Calculated results with some random noise added

Compound  Case  Functional  Pair binding energy (N_O⁰ + P_Si⁺ -> (N_O-P_Si)⁺, positive means attraction) [eV]
zircon-type HfSiO₄  complex formed by a P-on-Si substitution and a N-on-O substitution  approximate HSE  0.25